Machine-learning estimates for possibly hypothetical materials (not first-principles results).

compound	symmetry	theory	estimated E_gap [eV]
Cs3NbTe3O	R3m	ML-DFT-HSE06	2.3
TcBe₄Cd₃Mg₈P₁₆	I4̄, No. 82	ML-DFT-HSE06	0.6